Estimated by a model fitted to DFT

With ML-predicted HSE06 hybrid DFT, we obtain for the Re_Ti-Te_O complex in anatase O₂Ti (remark: shallow levels aren't counted) a transition level (5+/3+) above Ev of 1.71 eV.
Calculations on the V_Ga-Crᵢ complex in wurtzite GaN (No. 186) with ML-estimated HSE06 hybrid DFT yield a complex binding energy (Fermi level in the middle of the gap, energy cost of separating the pair) of 4.99 eV.
With ML-estimated HSE06 hybrid DFT, we obtain for the Ag_Ge-Cᵢ complex in diamond-cubic Ge (remark: shallow levels aren't counted) a donor level (1+/0) above Ev of 0.04 eV.
With estimated HSE06 hybrid DFT, we obtain for the Al_Mg-Beᵢ complex in MgO (No. 225) (remark: shallow levels aren't counted) a donor level (1+/0) above Ev of 6.53 eV.
Calculations on the N_O-Ni_Hf complex in baddeleyite-type HfO₂ with ML-estimated HSE06 hybrid DFT (remark: shallow levels aren't counted) yield a transition level (3−/4−) above Ev of 5.48 eV.
With surrogate HSE06 hybrid DFT, we obtain for the Li_Al-Y_Al complex in alpha-Al₂O₃ (No. 167) a complex binding energy (neutral defects, energy cost of separating the pair) of 0.74 eV.
Calculations on the Hf_Ga-Clᵢ complex in β-Ga₂O₃ with estimated HSE06 hybrid DFT yield a complex binding energy (neutral defects, energy cost of separating the pair) of 1.45 eV.
Calculations on the Cl_C-O_Si complex in 4H-CSi with ML-estimated HSE06 hybrid DFT (remark: shallow levels aren't counted) yield a donor level (1+/0) above Ev of 2.4 eV.
With ML-predicted HSE06 hybrid DFT, we obtain for the Sn_Y-V_O complex in bixbyite O₃Y₂ (remark: shallow levels aren't counted) a double donor level (2+/1+) above Ev of 2.93 eV.
With estimated HSE06 hybrid DFT, we obtain for In on Ca's site next to P on F's site in CaF2 (Fm-3m) (remark: shallow levels aren't counted) a transition level (1−/3−) below Ec of 0.57 eV.
With ML-HSE06 hybrid DFT, we obtain for the I_O-Sc_Zn complex in zincite (OZn) a complex binding energy (neutral defects, energy cost of separating the pair) of -0.56 eV.
Calculations on the Mo_B-Si_B complex in h-BN (No. 194) with estimated HSE06 hybrid DFT yield a complex binding energy (neutral defects, energy cost of separating the pair) of 1.22 eV.
With ML-predicted HSE06 hybrid DFT, we obtain for the In_Sn-Si_Sn complex in rutile O₂Sn a complex binding energy ((In_Sn-Si_Sn)′ from In_Sn′ + Si_Sn×, energy cost of separating the pair) of 0.2 eV.
With ML-estimated HSE06 hybrid DFT, we obtain for the I_O-Ti_Zr complex in monoclinic O₂Zr (No. 14) (remark: shallow levels aren't counted) a transition level (5+/3+) below Ec of 4.84 eV.
With ML-predicted HSE06 hybrid DFT, we obtain for migration of the iron interstitial in N₄Si₃ (No. 176) (β-phase, charge state +2) a migration barrier of 0.38 eV.
With ML-estimated HSE06 hybrid DFT, we obtain for K on In's site next to P on In's site in bixbyite In2O3 (Ia-3) a complex binding energy ((K_In-P_In)•• from K_In× + P_In••, energy cost of separating the pair) of 1.34 eV.
With ML-HSE06 hybrid DFT, we obtain for the P_O-Nᵢ complex in cubic O₃Sc₂ a complex binding energy ((P_O-Nᵢ)′′′′ from P_O′ + Nᵢ′′′, energy cost of separating the pair) of -0.41 eV.
With ML-r2SCAN meta-GGA, we obtain for migration of the tin interstitial in GaSb (No. 216) (zinc-blende, charge state 0) a migration barrier of 0.73 eV.
With ML-estimated HSE06 hybrid DFT, we obtain for the silicon–vacancy pair moving on the zinc sublattice in TeZn (No. 216) (zinc-blende, charge state -2) a migration barrier of 1.77 eV.
Calculations on Cd on B's site next to Y on B's site in cubic BAs (F-43m) with estimated HSE06 hybrid DFT (remark: shallow levels aren't counted) yield an acceptor level (0/1−) above Ev of 0.6 eV.
Calculations on migration of the platinum interstitial in GaP (No. 216) (zinc-blende, charge state +2) with ML-predicted HSE06 hybrid DFT yield a migration barrier of 1.08 eV.
With ML-r2SCAN meta-GGA, we obtain for Ta migration by the interstitial mechanism in AlAs (F-43m) (zinc-blende, charge +1) a migration barrier of 1.77 eV.
Calculations on migration of the tungsten interstitial in CdTe (No. 216) (zinc-blende, charge state +6) with surrogate r2SCAN meta-GGA yield a migration barrier of 1.88 eV.
Calculations on the Ga_Al-Si_N complex in w-AlN with ML-predicted HSE06 hybrid DFT (remark: shallow levels aren't counted) yield a triple donor level (3+/2+) above Ev of 1.06 eV.